S10H9Cl3N2O (P21); ML-r2SCAN+rVV10; me*: 4.1 m_e